Every entry in this file is a machine-learned estimate of what the listed functional would return, not a calculated or measured result. Some random noise has been added.

For CuGa2 on Ge(111) with the Zn-on-Ge substitution at the interface (remark: an idealized interface), estimated r2SCAN gives the solute segregation energy (energy with the dopant at its preferred interface site less that with it in the semiconductor) as 0.1 eV.
Question: For a single H atom replacing As and one N atom in place of a host As atom side by side in In0.5Ga0.5As, with In and Ga in alternate (001) planes (the real alloy is mostly random) (remark: all defects neutral), what is the defect-pair binding energy in estimated HSE06? Answer: 0.1 eV.
We report the estimated HSE06 binding energy (separated minus paired, all defects neutral) for the nearest-neighbour pair of an interstitial Mn atom and the C-on-Se substitution in zinc-blende ZnSe as 4.3 eV.
The relaxed work of separation (impurity left on the energetically preferred surface) that estimated r2SCAN assigns to a layer of Al3Sc(111) on a substrate of YOF(0001) (rhombohedral oxyfluoride structure) with H at 1/2 monolayer coverage sandwiched between them (remark: not checked against measurements) is 0.2 J/m².
For one Bi atom in place of a host N atom immediately neighbouring the Pt_i defect in β-Si3N4, estimated HSE06 gives the binding energy (drop in energy from two distant neutral defects to one neutral pair) as 1.74 eV.
For a system consisting of one Cl atom in an interstitial position attached to a dopant-vacancy complex of composition CV in germanium, the estimated HSE06 attachment energy (one extra neutral interstitial joining a neutral cluster, positive if bound) is about 2.90 eV.
For a system consisting of Au(111) on C40-type NbSi2(11-21) with B at 12.1 atoms per nm² trapped beneath the film (remark: not checked against measurements), the estimated r2SCAN relaxed film-substrate work of separation is 1.24 J/m².
Within estimated HSE06, the binding energy (drop in energy from two distant neutral defects to one neutral pair) for Ru on the Sr sublattice and a single Cr atom replacing Ti on neighbouring sites in SrTiO3 comes to about 2.9 eV.
Density functional theory with estimated r2SCAN puts the interface segregation energy (referenced to the dopant inside the semiconductor, negative if the best interface site attracts it) for Te on the Ge sublattice at the junction of ZrGe2 (C49) and Ge(110) (remark: an idealized interface) at about -2.3 eV.
With the estimated HSE06 functional, the neutral-pair binding energy (positive when the pair is more stable than its separate neutral parts) for the nearest-neighbour configuration of an extra Nb atom on the monolayer and Hf on the Mo sublattice in monolayer MoSe2 works out to 1.8 eV.
